Output of a DFT surrogate

Compound, Functional, Remark, Conduction-band offset ΔE_c (barrier for electrons) [eV]
LuN₀.₃₉O₀.₉₁/4H-SiC, ML-r2SCAN with hybrid band edges, a learned potential made the glass; this method failed a lab check, -0.37
amorphous Si0.7B0.3O1.85 on 4H-SiC, ML-r2SCAN with hybrid band edges, a learned potential made the glass; this method failed a lab check, 3.39
Hf₀.₈Zr₀.₂O₁.₄₅N₀.₃₆/4H-SiC, ML-r2SCAN with hybrid band edges, a learned potential made the glass; this method failed a lab check, 0.24
PrNbO₄/4H-SiC, ML-r2SCAN with hybrid band edges, a learned potential made the glass; this method failed a lab check; 4f levels left out, -0.13
amorphous Nb0.8Si0.2O2.06Zr0.23 on GaN, ML-r2SCAN with hybrid band edges, a learned potential made the glass; this method failed a lab check, 0.86
Hf₀.₂Se₀.₈O₂/monolayer MoS₂, ML-r2SCAN with hybrid band edges, a learned potential made the glass; this method failed a lab check, 1.40
Lu₂Ca₂O₅/4H-SiC, ML-r2SCAN with hybrid band edges, a learned potential made the glass; this method failed a lab check, -0.34
amorphous Lu0.9Ho0.1O1.5 on GaN, ML-r2SCAN with hybrid band edges, a learned potential made the glass; this method failed a lab check; 4f levels left out, 1.28
Ti₀.₆Y₀.₄O₁.₈/Ge, ML-r2SCAN with hybrid band edges, a learned potential made the glass; this method failed a lab check, 1.67
Zr₀.₉Si₀.₁O₁.₇₁N₀.₁₉/monolayer WSe₂, ML-r2SCAN with hybrid band edges, a learned potential made the glass; this method failed a lab check, 1.01
Ba₀.₅Zr₀.₅O₁.₂₉N₀.₁₄/GaN, ML-r2SCAN with hybrid band edges, a learned potential made the glass; this method failed a lab check, 1.53
amorphous Zr0.7Nb0.3O2.15 on Si3Ge, ML-r2SCAN with hybrid band edges, a learned potential made the glass; this method failed a lab check, 0.80
amorphous Hf0.8Ba0.2O1.8 on SiGe, ML-r2SCAN with hybrid band edges, a learned potential made the glass; this method failed a lab check, 2.14
B₀.₆Hf₀.₄O₁.₇/InGaAs₂, ML-r2SCAN with hybrid band edges, a learned potential made the glass; this method failed a lab check, 3.77
In₀.₇B₀.₃O₁.₀₉N₀.₂₇/GaN, ML-r2SCAN with hybrid band edges, a learned potential made the glass; this method failed a lab check, -0.79
Ho₂O₃/GaN, ML-r2SCAN with hybrid band edges, a learned potential made the glass; this method failed a lab check; 4f levels left out, 1.23